Machine-learning estimates, not calculations

Formula & Symmetry & Case & Functional & Long-range migration barrier [eV] \\
\hline
ZnTe & F-43m & +3 state of interstitial Mn, zinc-blende & estimated r2SCAN & 0.87 \\